{"formula": "a-Si₀.₅₂Y₀.₂₇Al₀.₂₁O₁.₇₆", "xc": "an ML model of a learned potential", "density [g/cm³]": 3.18}
{"formula": "MgCaO2", "sg": "P4/mmm", "xc": "ML-DD-r2SCANH with spin-orbit coupling", "estimated band gap [eV]": 6.81}
{"formula": "BaLaRhPd", "sg": "Pmmn", "case": "(001) surface", "xc": "ML-r2SCAN", "adsorption energy of CH3 by r2SCAN [eV]": 0.53}
{"formula": "AgMg(110) on Pt2Si(112) (ThH2 structure)", "xc": "ML-r2SCAN+rVV10", "remark": "this method failed a lab check", "work of separation [J/m²]": 2.66}
{"formula": "CoSbTe", "sg": "Pmn2₁", "case": "(120)-oriented surface", "xc": "ML-r2SCAN", "work function [eV]": 4.70}
{"formula": "Mg₂CdSnSb₆", "sg": "P-4m2", "xc": "ML-r2SCAN+rVV10", "energy of formation [eV per atom]": -0.10}
{"formula": "stannic sulfide (SnS₂)", "sg": "P-3m1", "case": "substitutional niobium on the tin site", "xc": "ML-HSE06", "remark": "further charges may be stable", "transition level above valence band (0/-1) [eV]": 2.13}
{"formula": "TmBiO₃", "sg": "Cm", "xc": "ML-r2SCAN and HSE06", "static permittivity": 18.1}
{"formula": "ScRh₃ contact to β-Ga₂O₃ (010)", "xc": "ML-r2SCAN", "interface energy [J/m²]": 0.08}
{"formula": "C₂H₅NaN₃O₄VS", "sg": "P-1", "case": "N–O antisite pair, charge: 0", "xc": "ML-r2SCAN+rVV10", "energy to exchange two nearby atoms [eV]": 0.86}
{"formula": "a-Mo₃₄N₁₅Zr₅₁", "xc": "ML-r2SCAN", "remark": "a learned potential made the glass", "formation energy [eV/atom]": -0.33}
{"formula": "K₂CaZn₂S₄", "sg": "C2/m", "xc": "ML-r2SCAN", "energy of formation [eV per atom]": -1.46}
{"formula": "crystalline Ir₃Ru/a-ZrO₂", "xc": "ML-r2SCAN", "remark": "a learned potential made the glass", "unrelaxed work of separation [J/m²]": 1.55}
{"formula": "KTaS₃/K₀.₅Na₀.₅Ta₀.₇₅Nb₀.₂₅O₃ heterostructure, (001) orientation, at the in-plane lattice constant of YLuO₃", "xc": "an ML model of a dielectric-dependent hybrid+SOC", "remark": "this method failed a lab check", "electron barrier from the first layer into the second [eV]": 0.47}
{"formula": "titanium diboride contact to aluminum phosphide (001)", "xc": "ML-r2SCAN", "interface energy [J/m²]": 2.13}
{"formula": "a-Te₀.₃₇La₀.₂₈Ta₀.₂₂Y₀.₁₃OxNy (N/(N+O) = 0.4)", "xc": "ML-r2SCAN", "remark": "a learned potential made the glass", "formation energy [eV/atom]": -2.01}